Estimates, from a fitted model

For each compound: ML-estimated bandgap [eV]; ML-estimated thermal conductivity [W/(m K)]
SbSe6Cl6 is 2.13 0.64
LiBiSe2 is 0.21 0.8
VZnGaO5 is 2.84 3.2
RuMn2NO3 is 1.17 3.9
VO1.88Te0.12 is 0.59 2.2
MgAl0.8Mo0.2O2 is 3.74 6.9
SbBr5 is 2.19 0.79
Sr5Ta2.3Nb1.7O15 is 4.09 1.5